According to ML-r2SCAN, BaCo on top of ZrO2, interfacial oxygen 7 nm⁻² (remark: a learned potential made the glass; this method failed a lab check) has an effective work function of the metal on the dielectric of 3.5 eV. At the ML-r2SCAN level, CuMn2RhO6 (Cmmm) shows a modulus of rigidity (G) of 72 GPa. At the ML model of a learned potential level, a-AsSbS (atomic ratio As:Sb:S = 35:34:31) shows a mass density (ρ) of 4.6 g/cc. At the ML-r2SCAN level, a neutral Al vacancy in Lu6Al2C (Fm-3m) (Al-rich) shows a defect formation enthalpy ΔH_f of 3.1 eV. At the ML-r2SCAN level, NdLaSc2O6 (P1, #1) shows a ΔH_f of -3.8 eV per atom. According to ML-r²SCAN+rVV10, a film of MgCl2 (0001) on NiGe (001) (remark: this method failed a lab check) has a work of separation W_sep of 0.3 J/m2. According to ML-r2SCAN, Mn2SiNi2Ir5 (Cm) has a predicted bandgap energy of 0.0 eV. At the ML model of the study of a defect (r²SCAN+rVV10, against HSE06's band edges) level, an aluminum interstitial (Al_i) in MgCd3O4 (P-43m, #215) (remark: further charges may be stable) shows a defect formation energy for a midgap Fermi level, minimized over the allowed atomic chemical potentials of -0.9 eV. At the ML-r2SCAN level, a (112)-oriented surface of Hf2CuGe2 (C2/m, #12) shows a surface energy γ of 1.6 J/m2. At the ML-r²SCAN+rVV10 with HSE06 band edges level, P21/m ZrS3(001) on F-43m InSb(110), fit 2 shows a valence-band offset (film minus the substrate) of -1.7 eV. At the ML-HSE06 with spin-orbit coupling where it matters, averaged at 300 K, over all directions level, Mg2AsBr (I-42d, #122) shows an avg. m_h* at the HSE06 level of 1.8 m₀. According to ML-HSE06, a (110)-oriented surface of K2MnCl4 (I4/mmm, #139) (from the bulk band edges) has an ionisation energy of 7.3 eV. At the ML-HSE06, on the structure from r²SCAN level, SmAu3O6 (P-3m1, #164) shows an electronic contribution to the relative permittivity at the HSE06 level of 5.1. According to ML-r2SCAN, Ag3Zn on amorphous SiO2 (remark: a learned potential made the glass) has a rigid work of separation of 0.2 J/m2. At the ML-r2SCAN level, Ac3Dy4Cu2S5 (P6_3mc, #186) shows a ΔH_f of -1.7 eV per atom. At the ML-r²SCANh level, Mg7Zn8NiO16 (P4/mmm) shows a high-frequency dielectric constant of 3.8. According to ML-r2SCAN, a (213)-oriented surface of ScZr8 (I4/mmm, #139) has a surface energy γ of 1.7 J/m2. At the ML-r2SCAN level, K3TbSi2O7 (P6_3/mcm, #193) (remark: 4f levels left out) shows a predicted bandgap energy of 4.3 eV. At the ML-r²SCAN+rVV10 level, amorphous P43Te42S15 (remark: a learned potential made the glass) shows a mass density (ρ) of 4.2 g/cc. According to ML-r²SCANh, BaCa3TiAs4 (P-43n, #218) has a static ε_r of 15. At the ML-r2SCAN level, amorphous Ca62Zr22B10Mg6 (remark: a learned potential made the glass; the modulus is about 15% above a fully relaxed glass's) shows a Young's modulus E of 23 GPa. According to ML-r2SCAN, Ga2SnF8 (P-3m1, #164) has an electron effective mass m* of 0.7 m₀. At the ML-r²SCAN with hybrid band edges level, amorphous Si0.7Mg0.3O1.7 on 4H-SiC (remark: a learned potential made the glass; this method failed a lab check) shows a conduction-band offset (insulator minus the semiconductor) of 2.3 eV. At the ML model of a learned potential level, a-GeAsTeS (atomic ratio Ge:As:Te:S = 19:21:53:7) shows a mass density (ρ) of 5.0 g/cc.